Predictions of a model fitted to DFT for materials that may not exist:

amorphous Te31Ge28S41
functional: ML-r2SCAN+rVV10
remark: a learned potential made the glass
density (d): 3.97 g/cc

TlScS$_{2}$ in R-3m, no. 166, T = 300 K
functional: ML-r2SCAN+rVV10
κ$_{lat}$ without phonon-isotope scattering: 2.29 W/m-K